Surrogate-model predictions

{"formula": "hexagonal La2O3", "sg": "P-3m1", "case": "Cl atom at an interstitial site beside substitutional C on the O sublattice", "xc": "ML-estimated HSE06", "remark": "shallow levels aren't counted", "energy of the +3/+1 transition below the conduction band bottom [eV]": 2.29}
{"formula": "rock-salt MgO", "case": "nearest-neighbour pair of one Al atom in place of a host Mg atom and a single N interstitial", "xc": "ML-estimated HSE06", "remark": "shallow levels aren't counted", "CBM-referenced depth of ε(+4/+3) [eV]": 6.4}
{"formula": "monoclinic HfO2", "case": "interstitial Li next to interstitial Ni", "xc": "estimated HSE06", "remark": "shallow levels aren't counted", "CBM-referenced depth of ε(+4/+3) [eV]": 4.93}
{"formula": "InGaZnO4", "sg": "P2/m", "case": "Ba on In's site next to Sn on Ga's site, an ordered alloy", "xc": "ML-HSE06", "remark": "shallow levels aren't counted", "+2/+1 level below the conduction band minimum [eV]": 2.76}
{"formula": "bixbyite In2O3", "sg": "Ia-3", "case": "nearest-neighbour pair of the As-on-O substitution and substitutional Ga on the In site", "xc": "surrogate HSE06", "remark": "shallow levels aren't counted", "transition level below conduction band (+1/0) [eV]": 0.47}
{"formula": "β-Ga2O3", "case": "nearest-neighbor pair of niobium substituting for gallium and chlorine substituting for oxygen", "xc": "ML-predicted HSE06", "remark": "shallow levels aren't counted", "transition level below conduction band (+3/+2) [eV]": 1.79}
{"formula": "wurtzite AlN", "case": "Ta_Al-W_Al complex", "xc": "ML-estimated HSE06", "remark": "shallow levels aren't counted", "distance of the +1/0 level below the conduction band [eV]": 1.51}
{"formula": "zircon-type HfSiO4", "case": "B occupying one Si site adjacent to the P_Hf substitutional defect", "xc": "ML-HSE06", "remark": "shallow levels aren't counted", "distance of the +2/+1 level below the conduction band [eV]": 6.9}
{"formula": "zinc-blende InP", "case": "vacancy of P next to interstitial Cu", "xc": "ML-predicted HSE06", "remark": "shallow levels aren't counted", "ε(+2/0) measured down from the conduction band edge [eV]": 0.55}
{"formula": "4H-SiC", "case": "Mn_i defect and a single Se atom replacing Si on neighbouring sites", "xc": "ML-HSE06", "remark": "shallow levels aren't counted", "energy of the 0/-1 transition below the conduction band bottom [eV]": 0.04}
{"formula": "quartz-type GeO2", "case": "first-neighbour pair formed by the Se-on-O substitution and one C atom in an interstitial position", "xc": "ML-HSE06", "remark": "shallow levels aren't counted", "distance of the +1/0 level below the conduction band [eV]": 2.28}
{"formula": "monoclinic ZrO2", "case": "B on Zr's site next to Ti on Zr's site", "xc": "surrogate HSE06", "remark": "shallow levels aren't counted", "transition level below conduction band (+2/+1) [eV]": 4.78}